Estimated by a model fitted to DFT

When Sn diffusing interstitially in fluorite-type calcium difluoride in Fm-3m, No. 225 (charge state +2) is calculated with ML-predicted r2SCAN, the migration barrier is 1.7 eV. We ran ML-predicted r2SCAN on Cu diffusing interstitially in bulk 2H-tungsten(IV) selenide in P63/mmc, No. 194 (charge state +1) and found that its migration barrier is 0.61 eV. When a Be-for-In substitution adjacent to a B-for-In substitution in indium gallium zinc oxide in P2/m, No. 10 (an ordered alloy) is calculated with estimated HSE06, the binding energy of the complex for neutral defects (energy released on pairing) is 0.41 eV. We ran ML-HSE06 on F on As's site next to Sc on Ga's site in CuAu-I ordered InGaAs2 in P-4m2 (an ordered alloy) (remark: shallow levels aren't counted) and found that its E(+2/0) - E_VBM is 0.42 eV. We ran ML-estimated HSE06 on a Te-for-O substitution adjacent to an Al-for-Y substitution in C-type yttrium sesquioxide (remark: shallow levels aren't counted) and found that its E(0/−1) - E_VBM is 5.39 eV. We ran ML-r2SCAN on Zr diffusing interstitially in zinc telluride (charge state +2) and found that its migration barrier is 1.45 eV. We ran estimated HSE06 on a W-for-Mo substitution adjacent to a Na-for-Mo substitution in molybdenite (moly disulfide) in P63/mmc, No. 194 (remark: shallow levels aren't counted) and found that its E(−1/−2) - E_VBM is 0.65 eV. We ran ML-predicted r2SCAN on the C–vacancy pair moving on the Co sublattice in fluorite-type cobalt disilicide in Fm-3m, No. 225 and found that its migration barrier is 2.98 eV. When Lu diffusing interstitially in rutile germanium(IV) oxide in P42/mnm, No. 136 (charge state +3) is calculated with ML-predicted r2SCAN, the migration barrier is 1.51 eV. We ran surrogate HSE06 on a Ta-for-W substitution adjacent to an As-for-S substitution in 2H-tungsten(IV) sulfide and found that its binding energy of the complex for (As_S–Ta_W)[−1] from As_S[0] + Ta_W[−1] (energy released on pairing) is -0.09 eV. We ran ML-estimated HSE06 on the Na interstitial adjacent to the H interstitial in gallium mononitride and found that its binding energy of the complex for n-type limit, E_F = E_c (energy released on pairing) is 0.92 eV. When O on C's site next to Zn on C's site in C in Fd-3m is calculated with ML-HSE06, the binding energy of the complex for (O_C–Zn_C)[+1] from O_C[+1] + Zn_C[0] (energy released on pairing) is 4.57 eV.